Within ML-r2SCAN, In₉O₂₄Sc₃Se₂ (No. 15) (300 K) is found to have a phonon thermal conductivity of the isotopically pure crystal of 4.8 W/(m·K).

rhombohedral AgScO₂(011̄2) with a cubic BeS(110) overlayer, fit 2 was studied in ML-r²SCAN+rVV10 with HSE06 band edges, where its band offset VBM(BeS) − VBM(AgScO₂) equals 0.33 eV.

GeO₆Zr₂ (No. 15) was studied in ML-r2SCAN, where its formation energy from the elements equals -3.08 eV/atom.

Within ML-r2SCAN, the Mn–Ag antisite pair in AgMn₃N (No. 113) (charge: 0) is found to have a total energy change on exchanging the positions of two nearby atoms of 1.56 eV.

Within ML-r2SCAN, a PdZn contact to Ge(111) is found to have a specific interfacial energy of 0.71 J m⁻².

Within ML-r2SCAN, BaGd₂O₇Sc₂ (No. 136) is found to have a me* of 1.60 m₀.

Within ML-r2SCAN, cobalt(II) chloride (No. 166) is found to have an electronic contribution to the dielectric constant from r2SCAN of 3.65.

Within ML-r²SCAN with HSE06 band edges, Al on the P site in aluminum thiophosphate (No. 112) (Δμ at the growth limit of lowest defect ΔHf) (remark: further charges may be stable) is found to have a ΔHf (EF = E_VBM + Eg/2) of 1.29 eV.

Within ML-r²SCAN with HSE06's shift, amorphous Sb12Si8Te76S4 (remark: a learned potential made the glass; this method failed a lab check) is found to have a predicted Eg (Tauc) of 0.65 eV.

Within ML-HSE06, BiIn₂Na (No. 63) is found to have a predicted Eg of 0.00 eV.

glassy Si-La-Hf-O-N (cation ratio Si:La:Hf = 75:16:9, N/(N+O) = 0.5) was studied in ML-r²SCAN+rVV10 (remark: a learned potential made the glass), where its ρ equals 4.18 g/cm3.

glassy Si-Sc-O-N (cation ratio Si:Sc = 77:23, N/(N+O) = 0.09) was studied in ML-r2SCAN (remark: a learned potential made the glass), where its ΔE_form equals -2.87 eV/atom.

Within ML-r2SCAN, a neutral vacant O site in LiMgO₄Ta (No. 42) (O-rich growth conditions) is found to have a formation enthalpy of 6.51 eV.

The (131) surface plane of Cs₅PtRbTe₂ (No. 38) was studied in ML-r²SCAN+rVV10, where its E_surf equals 0.29 J m⁻².

Ni₂O₃Te (No. 156) was studied in ML-HSE06, where its predicted Eg equals 0.10 eV.

P42/mnm Ti2N(110) on Ama2 Sr2GeSe4(100), fit 2 was studied in ML-r²SCAN+rVV10 (remark: this method failed a lab check), where its separation work equals 2.79 J m⁻².